Estimates for ideal, clean interfaces

- hexagonal TaB2 (0001)/orthorhombic BiTi8O7 (010) stack: ML-estimated r²SCAN+rVV10 work of separation 3.56 J/m²